Surrogate-model predictions

{"compound": "Al2O3", "system": "Ni interstitial in the +3 charge state, corundum", "method": "ML-predicted HSE06", "migration barrier [eV]": 3.29}
{"compound": "TaN", "space_group": "P-6m2", "system": "Zn migration by the vacancy mechanism, WC-type, on N's site, paired with a vacancy of N", "method": "ML-r2SCAN", "long-range migration barrier [eV]": 4.74}
{"compound": "tetragonal ZrO2", "system": "Al on Zr moving with a neighbouring V_Zr carrying total charge -5", "method": "ML-predicted r2SCAN", "rate-limiting migration barrier [eV]": 2.59}
{"compound": "TiSi2", "system": "substitutional Zr on the Si sublattice diffusing with a Si vacancy, C54", "method": "ML-r2SCAN", "diffusion barrier [eV]": 1.56}
{"compound": "Y3Al5O12", "space_group": "Ia-3d", "system": "carbon migration by the interstitial mechanism, garnet, charge +4", "method": "estimated r2SCAN", "long-range migration barrier [eV]": 1.56}
{"compound": "AlAs", "system": "C_As-V_As pair [0], zinc-blende", "method": "ML-predicted r2SCAN", "long-range migration barrier [eV]": 2.61}
{"compound": "In2O3", "system": "+4 state of the interstitial W atom, bixbyite", "method": "estimated r2SCAN", "rate-limiting migration barrier [eV]": 1.9}
{"compound": "SnO", "space_group": "P4/nmm", "system": "N atom at an interstitial site in charge state -3, tetragonal", "method": "ML-estimated r2SCAN", "energy barrier for diffusion (excluding formation) [eV]": 1.19}
{"compound": "C", "system": "Ni_C–V_C complex with charge 0, diamond-cubic", "method": "ML-estimated r2SCAN", "migration barrier [eV]": 6.94}
{"compound": "GaP", "system": "Ge_i, q = +2, zinc-blende", "method": "surrogate r2SCAN", "migration barrier [eV]": 1.38}
{"compound": "SiC", "system": "F_C + V_C complex in charge state +1, 4H", "method": "estimated HSE06", "rate-limiting migration barrier [eV]": 3.88}